Y₂Ni₂O₅ (space group Immm); ML-r2SCAN+U; estimated band gap Eg: 1.94 eV
a-Hf₀.₆₁Sr₀.₃₃Nb₀.₀₆O₁.₇; ML-r2SCAN+rVV10 (remark: a learned potential made the glass); Young's modulus E: 99 GPa
BaTaNbO₆ (space group P3̄); ML-DFT (r2SCAN); static εr: 17.0
BL PCl; ML-r2SCAN+rVV10 (remark: this method failed a lab check); work of adhesion: 0.193 J/m²
largely disordered Pb3Ru on amorphous HfO2; ML-DFT (r2SCAN) (remark: a learned potential made the glass; this method failed a lab check); effective gate work function φm,eff: 4.14 eV
bilayer SiSb2Te4; ML-r2SCAN+rVV10 (remark: this method failed a lab check); work of adhesion: 0.329 J/m²
CoRh₅Al₆ (space group P2₁/m), (001) slab; ML-RPBE; S adsorption energy (RPBE): -1.07 eV
Ti₃W gate electrode on a-HfO₂; ML-DFT (r2SCAN) (remark: a learned potential made the glass); unrelaxed work of separation: 3.85 J/m²